Q: What does an ML model of the study of adsorption in HSE06 (starting from r2SCAN's structures) give for the (111) surface of Zr4Pd2C (Fd-3m)?
A: The adsorption energy of CO by HSE06 is -3.23 eV.

Q: What does ML-RPBE give for the (112̄1) surface of Pd₂Ga (P6̄2m)?
A: The adsorption energy of C by RPBE is 3.34 eV.

Q: What does ML-r2SCAN give for the (0 2 1) surface of Sc₆TiGa (C2)?
A: The adsorption energy of NH3 by r2SCAN is -1.28 eV.

Q: What does ML-r2SCAN give for the (101̄1) surface of Mg₃B₁₀O₂ (P6/mmm)?
A: The adsorption energy of N by r2SCAN is -1.24 eV.

Q: What does an ML model of the study of adsorption in HSE06 (starting from r2SCAN's structures) give for the (1 0 1) surface of Y₅Sn₄ (Pnma)?
A: The adsorption energy of O by HSE06 is -3.12 eV.

Task: estimate the ML-r2SCAN result for the (1 1 0) surface of ZnTe (Pm3̄m).
Answer: adsorption energy of H by r2SCAN 0.54 eV

Q: What does ML-r2SCAN give for the (001) surface of SrCa2Ni (Cmcm)?
A: The adsorption energy of CO by r2SCAN is -1.95 eV.

Task: estimate the ML-RPBE result for the (001) surface of Ba3Ag8 (Immm).
Answer: adsorption energy of N by RPBE 1.02 eV

Q: What does ML-r2SCAN give for the (1 2 0) surface of MgZrGe (Pnma)?
A: The adsorption energy of H by r2SCAN is -1.05 eV.

Q: What does ML-r2SCAN give for the (1 1 2) surface of Sc₄PtC₂ (Cmcm)?
A: The adsorption energy of H by r2SCAN is -1.22 eV.

Q: What does ML-RPBE give for the (1 1 2̄) surface of Ca₃Cu₈As₉Ru₄ (P1)?
A: The adsorption energy of OOH by RPBE is 2.96 eV.

Task: estimate the ML model of the study of adsorption in HSE06 (starting from r2SCAN's structures) result for the (100) surface of Nb3Bi (Pm-3n).
Answer: adsorption energy of O by HSE06 -2.21 eV